Estimates, from a fitted model

For each compound: ML-estimated mean atomic volume [Å^3]; ML-estimated heat conductivity [W m⁻¹ K⁻¹]; ML-estimated shear modulus [gigapascals]; ML-estimated incompressibility [GPa]; ML-estimated enthalpy of formation [eV/atom]
GeHf$_2$Pd$_2$ 17.30 11.2 66 163 -0.8
Cd$_4$Si$_4$SnB$_2$H$_2$O$_{18}$ 11.06 1.99 44.3 108 -2.3
Na$_2$CaMnV$_2$O$_8$ 12.94 2.06 36.0 76 -2.6
Li$_2$SnF$_6$ (space group P2$_1$/c, #14) 11.17 4.17 30.7 44.6 -3.0
La4Se3I3N 30.7 0.90 18.7 38.3 -2.1
Gd2Al6Si4Ag 19.91 18.1 42.9 83 -0.42
La$_3$Ge$_6$N$_{11}$ 13.91 6.9 77 137 -0.71
H$_3$C$_6$SeTeO$_2$F 13.73 1.45 7.0 13.1 -0.22
Rb3NdCr3O12 17.53 1.44 15.3 32.6 -2.2
MgSr(SiN$_2$)$_2$ (space group Pna2$_1$, #33) 12.07 5.7 84 148 -1.4
Rb$_{0.9}$K$_{0.1}$Fe$_2$Se$_3$ 26.3 1.90 10.4 19.3 -0.73
Rb$_2$KAg$_3$C$_6$O$_6$ (space group P$\bar{3}$1m, #162) 17.19 1.31 13.5 30.7 -0.8
AgP$_6$H$_9$ClO$_2$ 13.61 1.09 7.8 15.1 -0.35
ClFe$_3$K$_2$NO$_{14}$P$_4$ 13.77 2.57 32.1 58 -2.1
Er$_{0.2}$La$_{0.8}$MnS$_3$ 21.1 1.07 34.8 72 -1.7
Ta$_4$Te$_9$Br$_8$ 30.1 1.31 13.4 26.1 -0.63
Ce$_3$RhBr$_3$ 30.2 0.81 16.7 34.0 -1.6
TmSnRh$_3$ 16.77 13.0 68 166 -0.79
Rb$_2$H$_6$SeO$_{10}$ 13.29 0.80 7.2 18.3 -0.9
In$_2$CuIrO$_6$ 11.38 5.9 59 191 -1.3
H$_3$O$_7$PTe 10.96 2.30 22.7 36.5 -1.5
CoGe$_4$Na$_6$ 23.5 1.26 15.5 30.0 -0.21
Br2O9Pb5Ru2 18.16 1.50 19.0 44.7 -1.2
AgSb$_8$H$_{16}$O$_4$Br$_{14}$I$_2$ 22.2 0.62 5.7 12.8 -0.52